According to ML-r2SCAN+rVV10, Ag₃Au₂Sb [P4/mmm] has an estimated band-gap energy of 0.00 eV.
At the ML-r2SCAN+rVV10 level, Ba₄CaMgS₆ [P-1] shows an estimated band-gap energy of 2.54 eV.